Compound & Space group & System & Theory & Remark & Result \\
\hline
Ca₂Mg₂Cd₁₅ & Pmn2₁, no. 31 & - & ML-r²SCAN & - & bulk modulus B 50.9 GPa \\
Mg₂SiO₄ (magnesium orthosilicate) & R-3, no. 148 & - & ML-PBE0 & without LO-TO splitting & highest phonon wavenumber at q = 0 (without LO–TO splitting) 1001 cm^-1 \\
Zr₃Te₈Mo₉S₁₆ & P3m1, no. 156 & - & ML-r²SCAN+rVV10 & - & estimated band gap 0.03 eV \\
Er2Zr5O13 & R3 & - & an ML model of an optimally tuned hybrid with spin-orbit coupling & 4f levels left out & estimated band gap 6.18 eV \\
Nd₄Mn₃RuO₁₄ & P1, no. 1 & - & ML-r²SCAN+U & 4f levels left out & estimated band gap 0.25 eV \\
Ti₁₄Nb₅Mo₁₂Ir₃ & P2/c, no. 13 & - & ML-r²SCAN & - & free-carrier plasma frequency 3.86 eV \\
La₄Mg₁₀Zr₃AgSn₆ & Ibam, no. 72 & - & ML-r²SCAN & - & free-carrier plasma frequency 1.80 eV \\
C₂InB₂ & Cccm, no. 66 & - & ML-r²SCAN & - & bulk modulus B 128 GPa \\
Ba₃Li₆B₂Te₂Se₆ & P2₁/c, no. 14 & temperature: 300 & ML-r²SCAN+rVV10 & - & directionally averaged lattice thermal conductivity κ_l at room temperature for a monoisotopic composition (Peierls–Boltzmann equation, r2SCAN) 0.87 W/(m K) \\
Ge₂₉As₁₂Se₁₇S₄₂ glass & - & - & ML-r²SCAN with HSE06's shift & a learned potential made the glass; this method failed a lab check & estimated Tauc gap 1.78 eV \\
amorphous La30P28Te28Al14 oxide & - & - & ML-r²SCAN with HSE06's shift & a learned potential made the glass; this method failed a lab check & estimated Tauc gap 4.36 eV \\
BaPd2 & I4/mmm & (101) surface & ML-r²SCAN & - & work function 2.26 eV \\
F-43m GaSb(110) on P-3m1 Pd3P2S8(0001) & - & - & ML-r²SCAN+rVV10 with HSE06 band edges & - & hole barrier from the film into the substrate 2.20 eV \\
YVF₅(331) surface & C2/c, no. 15 & - & ML-r²SCAN+U & - & ionization potential (IP) 4.13 eV \\
interface of KNbO₃ with Y₀.₅Bi₀.₅GaO₃, coherently strained to (001)-oriented SrTiO₃ & - & - & an ML model of a dielectric-dependent hybrid + spin-orbit coupling & this method failed a lab check & electron barrier from the first layer into the second layer 2.20 eV \\
ScTaGe₂As₂ & P4mm, no. 99 & - & ML-r²SCAN & - & formation energy per atom -0.58 eV atom⁻¹ \\
NiRh2 & P63/mmc & (0001) surface & ML-r²SCAN & - & r2SCAN E_ad(OH) 0.09 eV \\
interface of Al₀.₂₅Ga₀.₇₅Sb with In₀.₅Al₀.₅As, coherently strained to (001)-oriented InP & - & - & ML-HSE06 + spin-orbit coupling & this method failed a lab check & electron barrier from the first layer into the second layer -0.43 eV \\
interface of Ca₀.₅Pb₀.₅HfO₃ with AgTaO₃, coherently strained to (001)-oriented BaSnO₃ & - & - & an ML model of a dielectric-dependent hybrid + spin-orbit coupling & this method failed a lab check & hole barrier from the first layer into the second layer 0.35 eV \\
Au₂Sn₅Te₈ & P-3m1, no. 164 & - & ML-r²SCAN & - & bulk modulus B 41.1 GPa \\
YCo3 & P63/mmc & - & ML-r²SCAN+rVV10 & - & formation energy per atom -0.07 eV atom⁻¹ \\
RaCu₂O₃(111) surface & Cmmm, no. 65 & from the bulk band edges & ML-HSE & - & ionization potential (IP) 4.84 eV \\
Li₂Ge₃P₃ & C2/m, no. 12 & lithium-site vacancy & ML-HSE & further charges may be stable & (0/−) CTL above the VBM 0.08 eV \\
parkerite-type Rh₃Bi₂S₂ & - & - & ML-r²SCAN & - & free-carrier plasma frequency 2.68 eV \\